{"formula": "rhombohedral ZnHoPSe", "sg": "R-3m", "xc": "ML-r²SCAN", "remark": "4f levels left out", "predicted band gap [eV]": 1.12}